A fitted model's guesses for materials that may not exist (not calculations).

We ran ML-r²SCAN on a (310)-oriented surface of tetragonal ZnGa2SnN4 [I-42m] and found that its surface energy σ is 2.2 J/m^2.
We ran ML-r²SCAN on BiCo5Al6 [P4/mmm] and found that its compression modulus is 88 GPa.
We ran ML-r²SCAN on Al16V3Cr10W2 [R3m] and found that its predicted electronic band gap is 0.0 eV.
We ran ML-r2SCAN+rVV10 with HSE06 band edges on rhombohedral TiNb3O6 (10-11) with a hexagonal ruthenium (0001) overlayer (remark: this method failed a lab check) and found that its n-type barrier height is 0.6 eV.
We ran ML-r2SCAN+rVV10 with HSE06 band edges on monolayer ZrS2 on TaS2 (remark: this method failed a lab check) and found that its n-type barrier height is 1.0 eV.
When amorphous Ta–Al–Pb–O (20.1 at.% Ta, 8.2 at.% Al, 4.6 at.% Pb and 67.1 at.% O) is calculated with ML-r²SCAN (remark: a learned potential made the glass), the static dielectric constant is 16.
When a (114)-oriented surface of tetragonal Fe5Zn2Al [I4/mmm] is calculated with ML-r²SCAN, the electron work function is 4.7 eV.
We ran ML-r²SCAN on monoclinic SrPt2Sn2 [P21/m] and found that its predicted electronic band gap is 0.0 eV.
We ran ML-r²SCAN on monoclinic Ti4Be5NiB3Pt3 [Cm] and found that its formation energy from the elements is -0.7 eV atom⁻¹.
When amorphous Si57Al36Na7 oxide is calculated with ML-r2SCAN+rVV10 (remark: a learned potential made the glass), the tensile modulus is 77 GPa.
When a (310)-oriented surface of tetragonal IrSe [I4/m] is calculated with ML-r2SCAN+rVV10, the surface energy σ is 0.6 J/m^2.
We ran ML-r2SCAN+rVV10 on amorphous Zr–La–Al–Ti–O (13.8 at.% Zr, 9.5 at.% La, 9.1 at.% Al, 4 at.% Ti and 63.6 at.% O) (remark: a learned potential made the glass) and found that its per-atom formation energy is -3.6 eV atom⁻¹.